Compound; Space group; Theory; Result
MgZn₃O₄; Pm3̄m, #221; ML-r2SCAN; integrated intensity of the strongest infrared absorption band 2901 km/mol
Sr₃Ta₂C₄; P6₃, #173; ML-r2SCAN; average phonon frequency 303 cm-1